According to ML-HSE06 with spin–orbit coupling, the InAlAs (43.75% In)/In0.625Al0.3125Ga0.0625As0.8125Sb0.1875 heterojunction, coherently strained to (001)-oriented InP (remark: this method failed a lab check) has a CBO (In0.625Al0.3125Ga0.0625As0.8125Sb0.1875 relative to In0.4375Al0.5625As) of -0.31 eV.

According to ML-PBEsol, the (100) surface of Ti6Zn5Rh (Immm) has an E_vac − EF of 4.36 eV.

According to ML-r²SCAN, the (11-20) BiSnMg14 surface (P-6m2, No. 187) has a surface energy of 0.60 J m⁻².

At the ML-r2SCAN+U and HSE06 level, suzukiite (VBaSi2O7) shows an electronic part of the relative permittivity (εel) of 2.97.

At the ML-r²SCAN level, In2LaO3F3 (P21/c, No. 14) shows a bulk elastic modulus of 119 GPa.

At the ML-r2SCAN+rVV10 level, bilayer Os3IrS8 (remark: this method failed a lab check) shows a work of adhesion of 0.497 J m⁻².

According to ML-r²SCAN, Bi6MgNa2O11 (Cm, No. 8) has an estimated band gap of 1.93 eV.

According to ML-HSE06, Ni7Ra6F26 (Immm, No. 71) has an electronic part of the relative permittivity (εel) of 2.49.

According to ML-r2SCAN+rVV10 with HSE06 band edges, the O(As) defect in ordered CdGe0.5Si0.5As2 (I-4, No. 82) (in the growth that favours it most) (remark: further charges may be stable) has a ΔHf (EF = E_VBM + Eg/2) of 2.51 eV.

At the ML-r²SCAN level, the (111) Pd6MnBa surface (Fm-3m, No. 225) shows a surface energy of 1.01 J m⁻².

According to ML-r2SCAN with HSE06 band edges, ZrSi deposited on GaN(0001) (remark: this method failed a lab check) has a Schottky barrier Φn of 0.73 eV.

At the ML-r2SCAN+rVV10 level, the (011) ZnPuGdLiH2I7 surface (P-1, No. 2) shows a surface energy of 0.20 J m⁻².